Machine-learning estimates, not calculations

| compound | space group | case | functional | remark | result |
|---|---|---|---|---|---|
| monoclinic ZrO2 | P21/c | F at a site normally held by O and substitutional Cd on the Zr site on neighbouring sites | surrogate HSE06 | shallow levels aren't counted | position of the +1/0 level above the VBM 0.92 eV |
| monoclinic HfO2 | P21/c | complex formed by W on the Hf site and the vanadium interstitial | ML-estimated hybrid DFT (HSE06) | - | association energy (W_Hf^{+1} + vanadium_i^{+2} -> (W_Hf-vanadium_i)^{+3}, energy cost of separating the pair) -0.02 eV |
| Cu2O | Pn-3m | migration of interstitial Pt, cuprite, charge +1 | ML-predicted r2SCAN | - | migration barrier 0.76 eV |
| hexagonal La2O3 | - | complex of a N_O substitution and silicon replacing a lanthanum atom | surrogate HSE06 | - | binding energy of the 0 complex 0.58 eV |
| cubic Y2O3 | - | nearest-neighbor pair of the Y vacancy and C replacing an Y atom | ML-predicted HSE06 | shallow levels aren't counted | transition level above valence band (-2/-4) 4.85 eV |
| CoSi2 | - | Sb substituting Co and migrating via a Co vacancy, fluorite-type | ML-r2SCAN | - | migration enthalpy 2.97 eV |
| germanium | - | Sb_Ge-Li_i pair | ML-predicted HSE06 | - | neutral-state association energy -0.08 eV |
| rutile TiO2 | - | mobile interstitial I [+1] | surrogate r2SCAN | - | migration energy 1.09 eV |
| SiC | P63mc | In(i), q = +1, 4H | ML-estimated HSE06 | - | activation energy for migration 2.26 eV |
| bulk 2H-WSe2 | - | Sr on W's site next to Zr on W's site | ML-HSE06 | - | pair binding energy (Sr_W(+1) + Zr_W(0) → Sr_W–Zr_W(+1)) 1 eV |
| α-quartz SiO2 | - | extra, interstitial Fe atom paired with interstitial O | ML-HSE06 | - | defect-pair binding energy for Fe_i(0) + O_i(-1) → Fe_i–O_i(-1) 2.82 eV |
| wurtzite AlN | - | Ti_Al substitutional defect with a single Mn atom replacing Al as its nearest neighbour | estimated HSE06 | shallow levels aren't counted | +2/+1 ionization level above the VBM 0.74 eV |